{"compound": "Zn4Na4Ba2BrF15", "space_group": "P1", "method": "ML-HSE06, on the structure from r2SCAN", "high-frequency dielectric constant (HSE06)": 2.30}
{"compound": "Pb3Mo in contact with HfO2, with 4.5 O/nm² at the interface", "method": "ML-r2SCAN", "remark": "a learned potential made the glass", "unrelaxed work of adhesion [J/m²]": 2.02}